Estimates from a network trained on simulations for real and hypothetical materials (not calculations).

[ML-HSE06] Ag2Pt4Ge5 in Cmcm: predicted Eg = 0.00 eV
[ML-HSE06 with spin-orbit coupling] MgP4Te in Pmn21: predicted Eg = 0.73 eV
[ML-HSE06] KBa2OsTc2O9 in I4/mmm: predicted Eg = 1.11 eV
[ML-HSE06] Ca7MnN6 in Pbcn: predicted Eg = 1.59 eV
[ML-HSE06] SrAl2Cl8 in P2/c: predicted Eg = 6.83 eV
[ML-HSE06] Cs2TeBrClF4 in C2/c: predicted Eg = 4.66 eV
[ML-DD-RSH-CAM] indium(III) chloride (InCl3) in Cmcm: predicted Eg = 5.92 eV
[ML-HSE06] MnIrO4 in P2/m: predicted Eg = 0.05 eV
[ML-HSE06] LaY3Se8 in P4/mmm: predicted Eg = 0.00 eV
[ML-HSE06] FeNi6Pt in P4/mmm: predicted Eg = 0.00 eV
[ML-G0W0 with spin-orbit coupling] Ba4Si2Te5Se3 in P1: predicted Eg = 2.65 eV
[ML-HSE06] Cs21ZrPtAu15O10 in R-3: predicted Eg = 1.94 eV
[ML-G0W0 with spin-orbit coupling] C16H28N2O5S in P1: predicted Eg = 7.74 eV
[ML-HSE06] actinium oxybromide (AcOBr) in P4/nmm: predicted Eg = 5.41 eV
[ML-DD-RSH-CAM with spin-orbit coupling] Sc3In2GaCu6O12 in P-3m1: predicted Eg = 3.35 eV
[ML-HSE06] Ba2AuTeSe5 in Cmc21: predicted Eg = 0.00 eV